1. β-Al0.75In0.25GaO3/β-Al1.25In0.5Ga0.25O3 on β-Ga2O3(010): an ML model of a dielectric-dependent hybrid with spin–orbit coupling (remark: this method failed a lab check) electron barrier from the first layer into the second -0.12 eV
2. BiAlO3/Ba0.5Sr0.5TiO3 heterostructure, pseudomorphic on Na0.5Ag0.5SbO3(001): an ML model of a dielectric-dependent hybrid with spin–orbit coupling (remark: this method failed a lab check) electron barrier from the first layer into the second 0.10 eV
3. PbZrO3/Ca0.5Pb0.5HfO3 heterostructure, pseudomorphic on BaSnO3(001): an ML model of a dielectric-dependent hybrid with spin–orbit coupling (remark: this method failed a lab check) electron barrier from the first layer into the second 1.23 eV
4. β-AlIn0.25Ga0.75O3/β-Al1.25In0.25Ga0.5O3 on β-Al0.25Ga1.75O3(010): an ML model of a dielectric-dependent hybrid with spin–orbit coupling (remark: this method failed a lab check) electron barrier from the first layer into the second 0.13 eV
5. β-Al1.5Ga0.5O3/β-Al0.5In0.5GaO3 heterostructure, pseudomorphic on β-AlGaO3(010): an ML model of a dielectric-dependent hybrid with spin–orbit coupling (remark: this method failed a lab check) electron barrier from the first layer into the second -1.76 eV
6. CaSnO3/SrHfO3 heterostructure, pseudomorphic on BaSnO3(001): an ML model of a dielectric-dependent hybrid with spin–orbit coupling (remark: this method failed a lab check) electron barrier from the first layer into the second 2.27 eV
7. LaInO3/NaTaO3 heterostructure, pseudomorphic on LSAT(001): an ML model of a dielectric-dependent hybrid with spin–orbit coupling (remark: this method failed a lab check) electron barrier from the first layer into the second -1.22 eV
8. Sr0.5Pb0.5Hf0.75Sn0.25O3/Na0.5Ag0.5NbO3 heterostructure, pseudomorphic on SrZr0.25Sn0.75O3(001): an ML model of a dielectric-dependent hybrid with spin–orbit coupling (remark: this method failed a lab check) electron barrier from the first layer into the second -1.88 eV
9. KTa0.25Sb0.75O3/LaScO3 heterostructure, pseudomorphic on SrTiO3(001): an ML model of a dielectric-dependent hybrid with spin–orbit coupling (remark: this method failed a lab check) electron barrier from the first layer into the second 3.56 eV
10. β-Ga2O3/β-AlGaO3 on β-Al1.5Ga0.5O3(001): an ML model of a dielectric-dependent hybrid with spin–orbit coupling (remark: this method failed a lab check) electron barrier from the first layer into the second 1.04 eV
11. NaTaO3/SrTiO3 on KNbO3(001): an ML model of a dielectric-dependent hybrid with spin–orbit coupling (remark: this method failed a lab check) electron barrier from the first layer into the second -0.28 eV
12. BiGaO3/Ba0.5Pb0.5Zr0.5Sn0.5O3 heterostructure, pseudomorphic on LaScO3(001): an ML model of a dielectric-dependent hybrid with spin–orbit coupling (remark: this method failed a lab check) electron barrier from the first layer into the second 1.00 eV
13. La0.5Y0.5GaO3/La0.5Bi0.5Sc0.5In0.5O3 heterostructure, pseudomorphic on SrZr0.5Sn0.5O3(001): an ML model of a dielectric-dependent hybrid with spin–orbit coupling (remark: this method failed a lab check) electron barrier from the first layer into the second -0.62 eV
14. CaSnO3/LaGaO3 heterostructure, pseudomorphic on K0.5Ag0.5TaO3(001): an ML model of a dielectric-dependent hybrid with spin–orbit coupling (remark: this method failed a lab check) electron barrier from the first layer into the second 1.40 eV
15. PbHf0.5Ge0.5O3/BaTiO3 heterostructure, pseudomorphic on BaZrO3(001): an ML model of a dielectric-dependent hybrid with spin–orbit coupling (remark: this method failed a lab check) electron barrier from the first layer into the second -0.67 eV
16. BiSc0.5Lu0.5O3/La0.5Y0.5ScO3 on SrHf0.25Ti0.75O3(001): an ML model of a dielectric-dependent hybrid with spin–orbit coupling (remark: this method failed a lab check) electron barrier from the first layer into the second 1.89 eV
17. β-Al1.5In0.5O3/β-Al1.25In0.5Ga0.25O3 heterostructure, pseudomorphic on β-In0.25Ga1.75O3(001): an ML model of a dielectric-dependent hybrid with spin–orbit coupling (remark: this method failed a lab check) electron barrier from the first layer into the second -0.34 eV
18. β-In0.25Ga1.75O3/β-AlIn0.5Ga0.5O3 on β-Al0.75In0.5Ga0.75O3(−201): an ML model of a dielectric-dependent hybrid with spin–orbit coupling (remark: this method failed a lab check) electron barrier from the first layer into the second 0.40 eV
19. Sr0.5Ca0.5SnO3/La0.5Y0.5Ga0.5Sc0.5O3 on BaSnO3(001): an ML model of a dielectric-dependent hybrid with spin–orbit coupling (remark: this method failed a lab check) electron barrier from the first layer into the second 2.63 eV
20. BaTiO3/K0.5Ag0.5Ta0.25Nb0.75O3 on CaTiO3(001): an ML model of a dielectric-dependent hybrid with spin–orbit coupling (remark: this method failed a lab check) electron barrier from the first layer into the second -0.45 eV
21. β-Al0.5Ga1.5O3/β-Al1.25In0.25Ga0.5O3 heterostructure, pseudomorphic on β-AlGaO3(010): an ML model of a dielectric-dependent hybrid with spin–orbit coupling (remark: this method failed a lab check) electron barrier from the first layer into the second 0.22 eV
22. Sr0.5Pb0.5Sn0.5Ti0.5O3/KTa0.5Nb0.5O3 heterostructure, pseudomorphic on LaScO3(001): an ML model of a dielectric-dependent hybrid with spin–orbit coupling (remark: this method failed a lab check) electron barrier from the first layer into the second -1.19 eV
23. β-Al0.75Ga1.25O3/β-In0.25Ga1.75O3 heterostructure, pseudomorphic on β-Al1.25In0.5Ga0.25O3(−201): an ML model of a dielectric-dependent hybrid with spin–orbit coupling (remark: this method failed a lab check) electron barrier from the first layer into the second -0.57 eV
24. Ca0.5Pb0.5HfO3/LaLuO3 heterostructure, pseudomorphic on SrZrO3(001): an ML model of a dielectric-dependent hybrid with spin–orbit coupling (remark: this method failed a lab check) electron barrier from the first layer into the second 1.67 eV
25. β-Ga2O3/β-Al1.25In0.5Ga0.25O3 on β-Al0.25Ga1.75O3(−201): an ML model of a dielectric-dependent hybrid with spin–orbit coupling (remark: this method failed a lab check) electron barrier from the first layer into the second 0.60 eV
26. NaTaO3/La0.5Y0.5ScO3 heterostructure, pseudomorphic on LaScO3(001): an ML model of a dielectric-dependent hybrid with spin–orbit coupling (remark: this method failed a lab check) electron barrier from the first layer into the second 2.23 eV
27. β-Al1.5In0.5O3/β-Al0.75In0.25GaO3 heterostructure, pseudomorphic on β-Al0.25Ga1.75O3(010): an ML model of a dielectric-dependent hybrid with spin–orbit coupling (remark: this method failed a lab check) electron barrier from the first layer into the second -0.28 eV
28. SrZrO3/KNbO3 heterostructure, pseudomorphic on BaTiO3(001): an ML model of a dielectric-dependent hybrid with spin–orbit coupling (remark: this method failed a lab check) electron barrier from the first layer into the second -2.55 eV
29. Ba0.5Pb0.5TiO3/NaSbO3 heterostructure, pseudomorphic on Ba0.5Pb0.5Zr0.25Sn0.75O3(001): an ML model of a dielectric-dependent hybrid with spin–orbit coupling (remark: this method failed a lab check) electron barrier from the first layer into the second -1.31 eV
30. β-Al1.5Ga0.5O3/β-AlIn0.5Ga0.5O3 heterostructure, pseudomorphic on β-Ga2O3(001): an ML model of a dielectric-dependent hybrid with spin–orbit coupling (remark: this method failed a lab check) electron barrier from the first layer into the second -1.12 eV
31. β-In0.5Ga1.5O3/β-In0.25Ga1.75O3 heterostructure, pseudomorphic on β-Al0.25Ga1.75O3(001): an ML model of a dielectric-dependent hybrid with spin–orbit coupling (remark: this method failed a lab check) electron barrier from the first layer into the second 0.19 eV
32. β-InGaO3/β-Al1.25Ga0.75O3 heterostructure, pseudomorphic on β-Al0.75In0.5Ga0.75O3(010): an ML model of a dielectric-dependent hybrid with spin–orbit coupling (remark: this method failed a lab check) electron barrier from the first layer into the second 1.90 eV